Values estimated by a neural network for possibly hypothetical materials (not first-principles results):

Q: What does ML-r²SCAN+rVV10 give for a (101)-oriented La8CN3 surface (space group C2/m)?
A: The surface energy is 0.76 J/m².

Q: What does ML-r²SCAN with HSE06 band edges give for Ca3Au on 3C-SiC(001) (remark: this method failed a lab check)?
A: The Schottky barrier to the conduction band is 0.52 eV.

Task: estimate the ML-r²SCAN+rVV10 with HSE06 band edges result for Fe(111) on K2Pt(111) (remark: this method failed a lab check).
Answer: Schottky barrier to the conduction band -0.06 eV

Q: What does ML-r²SCAN with HSE06's shift give for amorphous Si0.55Y0.45O1.06N0.476 (remark: a learned potential made the glass; this method failed a lab check)?
A: The estimated Tauc-plot optical bandgap is 4.68 eV.

Task: estimate the ML-r²SCAN+rVV10 result for amorphous Si79Li14Ge7 oxide (remark: a learned potential made the glass).
Answer: Young's modulus 65 GPa

Task: estimate the ML-r2SCAN result for V2Zn2Pt6Au9 (space group Cmmm).
Answer: ωp 3.31 eV

Q: What does ML-HSE06 give for Li2TiI6 (space group P-31m)?
A: The estimated band gap Eg is 1.71 eV.

Q: What does ML-r2SCAN give for the (010) surface of Rh2AuSn4 (space group P2/m)?
A: The surface energy is 0.95 J/m².

Task: estimate the ML-HSE06 result for CaAg2F4 (space group Cmmm).
Answer: estimated band gap Eg 2.95 eV

Q: What does ML-r²SCAN+rVV10 give for Li2ZnGeTe3S (space group P1) (T = 300 K)?
A: The lattice thermal conductivity without isotope scattering is 3.9 W/mK.

Task: estimate the ML-r²SCAN+rVV10 with HSE06 band edges result for a missing iodine atom (VI) in Rb3Lu2I9 (space group P21/c) (remark: further charges may be stable).
Answer: (+1/0) charge transition level above the VBM 2.95 eV

Task: estimate the ML-r2SCAN result for Mg8NiBi3Rh (space group Cmcm).
Answer: estimated band gap Eg 0.00 eV